# Predictions of a model fitted to DFT for known or invented materials

ML-r2SCAN predicts that neutral V_N in TiGa2N3 (I4/mmm) (μ_N at the N-rich limit) has a ΔEf of 1.36 eV.

ML-r2SCAN predicts that neutral V_Zn in ordered Mg0.25Zn0.75S (Pmc21) (μ_Zn at the Zn-rich limit) has a ΔEf of 4.87 eV.

ML-r2SCAN predicts that neutral V_O in Cd9O2S7 (P21) (μ_O at the O-rich limit) has a ΔEf of 2.94 eV.

ML-r2SCAN predicts that neutral V_Ca in Ca4SiGe3O12 (Pnma) (μ_Ca at the Ca-rich limit) has a ΔEf of 10.30 eV.

ML-r2SCAN gives neutral V_Si in hexagonal RuScSi (μ_Si at the Si-rich limit) a ΔEf of 3.40 eV.

ML-r2SCAN predicts that neutral V_S in Ca9Sb2S6 (Pnma) (μ_S at the S-rich limit) has a ΔEf of 5.19 eV.

ML-HSE06 gives neutral V_O in MoSn3O6 (C2/c) (μ_O at the O-rich limit) a ΔEf of 3.72 eV.

ML-r2SCAN+rVV10 predicts that a neutral Se vacancy in CsSmCdSe3 (Cmcm) (Se-rich) has a ΔEf of 2.78 eV.

ML-r2SCAN gives neutral V_C in LaB2C (C2/m) (μ_C at the C-rich limit) a ΔEf of 2.32 eV.

ML-r2SCAN predicts that a neutral Ba vacancy in Ba2Na4Cd4CoPd3 (I4/mmm) (Ba-rich) has a ΔEf of 2.30 eV.

ML-r2SCAN gives neutral V_O in ZrBi2O5 (Cmc21) (μ_O at the O-rich limit) a ΔEf of 3.65 eV.

ML-r2SCAN gives neutral V_O in MoSnO5 (P-1) (μ_O at the O-rich limit) a ΔEf of 3.18 eV.

ML-r2SCAN gives neutral V_In in ordered In0.25Al0.75Sb (P-43m) (μ_In at the In-rich limit) a ΔEf of 3.04 eV.

ML-r2SCAN gives neutral V_Ga in Ga2SrSi2 (I4/mmm) (μ_Ga at the Ga-rich limit) a ΔEf of 0.36 eV.

ML-r2SCAN+rVV10 predicts that neutral V_O in SnRb4O4 (P21/c) (μ_O at the O-rich limit) has a ΔEf of 3.47 eV.

ML-r2SCAN predicts that neutral V_O in MgCa3S4O16 (P2) (μ_O at the O-rich limit) has a ΔEf of 2.54 eV.

ML-r2SCAN predicts that neutral V_Sb in Pt2Sc3Sb9 (Immm) (μ_Sb at the Sb-rich limit) has a ΔEf of 0.20 eV.

ML-r2SCAN predicts that neutral V_O in Ra2MnO6H6 (P21/c) (μ_O at the O-rich limit) has a ΔEf of 3.28 eV.

ML-r2SCAN gives neutral V_Si in ZnSiAsP (Cc) (μ_Si at the Si-rich limit) a ΔEf of 2.97 eV.

ML-r2SCAN gives a neutral Ca vacancy in CaInAlS4 (Cmcm) (Ca-rich) a ΔEf of 7.46 eV.

ML-r2SCAN+rVV10 gives neutral V_O in HgSn2NO6 (P-1) (μ_O at the O-rich limit) a ΔEf of 1.99 eV.

ML-r2SCAN+rVV10 gives neutral V_Au in Au17CaSr (R-3) (μ_Au at the Au-rich limit) a ΔEf of 0.38 eV.

ML-r2SCAN predicts that a neutral N vacancy in C2ON2 (Cmc21) (N-rich) has a ΔEf of 2.69 eV.

ML-r2SCAN predicts that neutral V_Zn in ZnSc2C6 (Pbam) (μ_Zn at the Zn-rich limit) has a ΔEf of 0.70 eV.

ML-r2SCAN predicts that neutral V_C in Co14Y7BP7C7 (R-3) (μ_C at the C-rich limit) has a ΔEf of 0.39 eV.

ML-r2SCAN gives neutral V_Sc in Sc2LaSe2O2 (Cmme) (μ_Sc at the Sc-rich limit) a ΔEf of 1.28 eV.

ML-r2SCAN predicts that neutral v_As in VGeAs (C2/m) (μ_As at the As-rich limit) has a ΔEf of 1.73 eV.

ML-r2SCAN+rVV10 gives a neutral Te vacancy in TlIn2SbTe2 (I-4m2) (Te-rich) a ΔEf of 2.13 eV.

ML-r2SCAN gives neutral V_Sr in Co2Sr3O6 (I4/mmm) (μ_Sr at the Sr-rich limit) a ΔEf of 7.83 eV.

ML-r2SCAN gives neutral V_O in TiAs3O6 (R-3) (μ_O at the O-rich limit) a ΔEf of 3.17 eV.

ML-HSE06+D3 gives neutral V_S in In7Y3TlAsS18 (Pm) (μ_S at the S-rich limit) a ΔEf of 0.72 eV.

ML-r2SCAN gives neutral V_Ag in stannite ZnAg2SiS4 (μ_Ag at the Ag-rich limit) a ΔEf of 0.62 eV.